| compound | space group | system | functional | remark | result |
|---|---|---|---|---|---|
| Cu4Si3Ni2Au3 | P2_1/m | Au–Si antisite pair, charge: 0 | ML-r²SCAN | - | energy to exchange two nearby atoms 0.50 eV |
| Au in Ni at 650 K | - | - | ML-r²SCAN | - | free energy of segregation to grain boundaries -0.61 eV |
| amorphous Sb25Si16S59 | - | - | an ML model of a learned potential | - | density 2.98 g/cm³ |
| Pt8In21 | I4_1/a | - | ML-r²SCAN | - | formation energy -0.47 eV per atom |
| Zn2SiAs2Se | I-4m2 | - | ML-HSEsol | without LO-TO splitting | highest zone-center phonon frequency 423 cm⁻¹ |
| LaPS | Pnma | at 300 K | ML-r²SCAN | - | isotopically pure lattice thermal conductivity 5.1 W/(m K) |
| Tl2Ti2O7 | C2/m | - | ML-r²SCAN | without LO-TO splitting | highest zone-center phonon frequency 879 cm⁻¹ |
| LiAl7O2N6 | Pmc21 | - | ML-r²SCAN | - | mean linear thermal expansion at 300 K 3.8 ppm/K |